Estimates for ideal, clean interfaces

According to surrogate r2SCAN+rVV10, Ir (111) [Fm-3m] on Bi2MgO6 (101) [P42/mnm] (remark: this method failed a lab check: work of separation) has an interfacial work of separation of 3.36 J/m². At the surrogate r2SCAN+rVV10 level, Pt2Si (101) [I4/mmm] on ThRh3 (100) [Pm-3m] shows an interfacial work of separation of 3.76 J/m². According to surrogate r2SCAN+rVV10, C2/m TaSb2(10-1) on Pm-3m Po(100) has an interfacial work of separation of 0.61 J/m². At the surrogate r2SCAN+rVV10 level, the Si-terminated Mo3Si (110) (A15 structure)–Tl (0001) interface (remark: this method has passed no lab check, and failed one on pairs that react) shows an interfacial work of separation of 1.32 J/m².